Machine-learning estimates, not calculations

| Compound | Symmetry | System | Functional | Result |
|---|---|---|---|---|
| 3C-SiC | - | Ta replacing a Si atom beside Sb on the Si site | ML-estimated HSE06 | binding energy for Sb_Si(+1) + Ta_Si(+1) + e⁻ → Sb_Si–Ta_Si(+1) -0.28 eV |
| silicon | - | Au_Si-Cl_i complex | estimated HSE06 | pair binding energy for a Fermi level at the conduction band's bottom 1.43 eV |
| α-quartz SiO2 | - | nearest-neighbour configuration of the Si monovacancy and a single K interstitial | ML-predicted HSE06 | complex binding energy for total charge -3 5.21 eV |
| polar orthorhombic HfO2 | Pca21 | one Br atom in place of a host O atom directly beside a single Co interstitial | estimated HSE06 | defect-pair binding energy for Br_O(-1) + Co_i(-3) → Br_O–Co_i(-4) 0.61 eV |
| wurtzite GaN | - | nearest-neighbour configuration of the F_i defect and Cu on the Ga sublattice | ML-predicted HSE06 | charge-neutral pair binding energy 1.37 eV |